We used a machine-learned model to estimate what the named method would give for every value below; these are not calculations or measurements. Some random noise has been added.

Evaluating the relaxed work of separation (cost per unit area of detaching the film, with the impurity on the more favourable face) for the Ag (001)/MoSi2 (001) stack with an amount of oxygen equivalent to 0.55 ML between the layers (remark: this method has passed no lab check, and failed one on pairs that react) with surrogate r²SCAN+rVV10 gives 1.69 J m⁻².
Our surrogate HSE06 hybrid DFT estimate of the binding energy (positive if they attract) (between neutral defects) for Ba on Ca's site next to interstitial Cl in CaF2 (Fm-3m) is 1.6 eV.
Checked the surrogate r2SCAN meta-GGA best-site segregation energy for the a-AlLaO3/Ge (100) heterointerface hosting the Ni_i defect (remark: an idealized interface; a learned potential made the glass) and got -0.93 eV.
Method: surrogate r²SCAN+rVV10; property: relaxed interfacial work of separation; structure: Ga (010) on NiSi2 (110) with 8.8e14 sulfur atoms per square centimetre where the two meet (remark: this method has passed no lab check, and failed one on pairs that react); value: 1.08 J m⁻².
With the surrogate HSE06 hybrid DFT functional, the binding energy (positive if they attract) (between neutral defects) for the Vac(B)-Ca(B) complex in zinc-blende BN works out to 2.7 eV.
The surrogate HSE06 hybrid DFT data give the pairing energy (neutral defects, > 0 is attractive) for a pair made of the Mn interstitial and Cu replacing Ge in zinc-blende SiGe (F-43m, an ordered alloy) as about 1.9 eV.
With surrogate HSE06 hybrid DFT, the E_b (> 0 is attractive) for neutral pair from neutral constituents for the P-C pair (P_S–C_i) in 2H-tungsten disulfide (P6_3/mmc, #194) is about 0.34 eV.
Surrogate HSE06 hybrid DFT | C on Ge's site next to Sc on Ge's site in zinc-blende SiGe (F-43m, an ordered alloy) | binding energy Eb for neutral defects (> 0 is attractive) | 0.57 eV
The short answer is that the surrogate r²SCAN+rVV10 separation energy per unit area (after relaxation, impurity kept on the side that minimizes the energy) for an overlayer of Zn (0001) on TaB (111) with a sheet density of 4.9e14 hydrogen atoms per cm² at the buried interface (remark: this method has passed no lab check, and failed one on pairs that react) is 1.64 J m⁻².
Turning to Pt (111) deposited over an amount of sulfur equivalent to 2/3 ML on SrF2 (110) (remark: this method failed a lab check: a work of adhesion's change between two substrates), the surrogate r²SCAN+rVV10 relaxed separation energy per unit area amounts to about 0.42 J m⁻².
Property: incremental binding energy (separate cluster and interstitial minus the combined complex, all neutral); system: the complex formed when an interstitial vanadium atom joins a vacancy decorated with four C on adjacent substitutional sites in α-germanium; surrogate HSE06 hybrid DFT value: 4.3 eV.
